Estimates only: a machine-learned model predicted what each named method would give, and no value below is a calculation or measurement. Some random noise has been added.

The association energy (neutral defects, positive means attraction) that estimated HSE06 assigns to a complex of a N-on-Ge substitution and a H-on-Si substitution in zinc blende Si0.5Ge0.5 (ordered alloy structure) is about 2.3 eV.
Estimated HSE06 | a nearest-neighbor Na_Ge–Ni_i pair in zinc blende GeSi (F-43m, #216, an ordered alloy) | binding energy for neutral defects (isolated defects minus complex) | 2.6 eV
For a nearest-neighbor In_Si–Li_Si pair in diamond cubic elemental silicon, estimated HSE06 gives the binding energy (positive if they attract) (between neutral defects) as about 1.2 eV.
For the defect in Si made by adding the cobalt interstitial to a cluster of three N substituted next to a vacancy, the attachment energy (one extra neutral interstitial joining a neutral cluster, positive if bound) at the estimated HSE06 level of theory is about 1.1 eV.
Density functional theory with estimated HSE06 puts the E$_{bind}$ (energy cost of separating the pair) for neutral pair from neutral constituents for a Cl–Pd defect pair (Cl$_{i}$–Pd$_{Si}$) in silicon at 1.7 eV.
This section concerns the C_i defect added to a monovacancy with three Be substituted in its first shell in Ge, whose trap binding energy (last interstitial only, all species neutral, positive if trapped) in estimated HSE06 is 4.38 eV.
With estimated HSE06, the complex binding energy (isolated defects minus complex) for neutral defects for a H–Ag defect pair (H(i)–Ag(Ge)) in diamond-cubic Ge (Fd-3m) is 1.2 eV.
The estimated HSE06 value of the pair binding energy (energy released on pairing) for neutral defects for a defect pair of Ca substituting for Ge and Hf substituting for Si in zinc-blende SiGe (alloy in an ordered configuration) is 2.4 eV.
The short answer is that the estimated HSE06 E_bind for neutral defects (positive if bound) for the Co_i–Zr_i complex in α-Ge is 1.36 eV.
We report the estimated HSE06 total complex binding energy (summed formation energies of the neutral constituents minus that of the neutral cluster) for a dopant-vacancy complex of composition P4V in diamond-cubic Ge (Fd-3m) as about 5.90 eV.
Our estimated HSE06 estimate of the sequential binding energy (energy with which the preformed neutral cluster holds one further neutral interstitial) for a vacancy decorated with two S on adjacent substitutional sites in diamond-cubic Ge with the Cr_i defect attached is about 2.72 eV.
Going by estimated HSE06, the interstitial detachment energy (cost of moving the added interstitial far from the cluster, all species neutral) for an interstitial platinum atom added to the BV cluster in Ge should be 4.1 eV.
